Crystal & Symmetry & Method & RMS Fermi velocity [×10⁵ m/s] \\
\hline
Rh2Mg3 & Immm & ML-DFT-r2SCAN & 6.39 \\
Al2 Cu1 Se4 & P-42m, #111 & ML-r2SCAN+rVV10 & 3.00 \\
Cr2 Cu2 In1 & P4/mbm, #127 & ML-DFT-r2SCAN & 3.54 \\
Sr3Zn2As4 & C2/m & ML-DFT-r2SCAN & 3.27 \\
B2Zn4InAl3 & R-3m & ML-DFT-r2SCAN & 10.3 \\
Ag1 Sn3 Zr12 & P4/mmm, #123 & ML-DFT-r2SCAN & 2.73 \\
La3Mg4Sn4 & Immm & ML-DFT-r2SCAN & 3.79 \\
Ni3 Zn13 & Amm2, #38 & ML-DFT-r2SCAN & 8.1 \\
Ni1 S5 Ti1 Y1 & P4/nmm, #129 & ML-r2SCAN+rVV10 & 4.96 \\
Ga1 N1 Sc3 & Cmmm, #65 & ML-DFT-r2SCAN & 2.87 \\
Rh2TaSi & Fm-3m & ML-DFT-r2SCAN & 3.69 \\
In4 Pd2 Sr1 Zr1 & P2_1/c, #14 & ML-DFT-r2SCAN & 4.38 \\